Crystal  Symmetry  System  Functional  Remark  Result
B2 Hf1 Ru5 Zr2  P4/mbm  -  ML-DFT (r2SCAN)  -  estimated band gap 0.00 eV
BaGaAlTe4  P4/nbm  N on Te's site  ML-hybrid DFT (HSE06)  further charges may be stable  transition level above valence band (0/-1) 0.47 eV
In₀.₁₈₇₅Al₀.₀₆₂₅Ga₀.₇₅As/In₀.₂₅Al₀.₇₅As₀.₈₇₅P₀.₁₂₅ heterojunction, pseudomorphic on In₀.₂₅Ga₀.₇₅As(001)  -  -  ML-HSE06 with spin–orbit coupling  this method failed a lab check  hole barrier from the first layer into the second 0.42 eV
TaPtSb6  C2/m  Sb migration by the interstitial mechanism, path: the easiest  ML-r2SCAN+rVV10 on a learned potential's paths  -  migration barrier 0.62 eV